These calculated values have been blurred a little, so none is exact

{"compound": "silicon", "system": "nearest-neighbor pair of a V_Si vacancy and Pt on the Si site", "method": "approximate HSE06", "complex binding energy for total charge -2 [eV]": 3.83}
{"compound": "m-ZrO2", "system": "N_O-Sc_Zr complex", "method": "approximate HSE06", "remark": "the host may rearrange around N_O(+3)", "binding energy of the +2 complex [eV]": 1.18}
{"compound": "InGaZnO4", "space_group": "P2/m", "system": "complex of F substituting for O and a Sn_Ga substitution, an ordered alloy", "method": "approximate HSE06", "binding energy (positive if they attract) (between neutral defects) [eV]": 0.15}
{"compound": "bulk 2H-MoS2", "system": "complex of a F_S substitution and O on the S site", "method": "approximate HSE06", "pair binding energy (F_S(0) + O_S(0) → F_S–O_S(0)) [eV]": 0.07}
{"compound": "4H-SiC", "system": "Mg_Si substitution next to P in place of one Si atom", "method": "approximate HSE06", "binding energy, neutral complex from neutral partners [eV]": 3.12}
{"compound": "monoclinic HfO2", "space_group": "P21/c", "system": "complex of C replacing an O atom and Ta at a Hf site", "method": "approximate HSE06", "binding energy (positive if they attract) (C_O(-2) + Ta_Hf(0) → C_O–Ta_Hf(-2)) [eV]": 0.27}
{"compound": "GaSb-I", "system": "zinc replacing a gallium atom paired with a gallium vacancy", "method": "approximate HSE06", "binding energy (positive if they attract) (Fermi level at the conduction band's bottom) [eV]": -0.83}
{"compound": "CaF2", "space_group": "Fm-3m", "system": "interstitial H atom next to the V_Ca defect", "method": "approximate HSE06", "binding energy (positive if they attract) (v_Ca(-2) + H_i(+1) → v_Ca–H_i(-1)) [eV]": 2.21}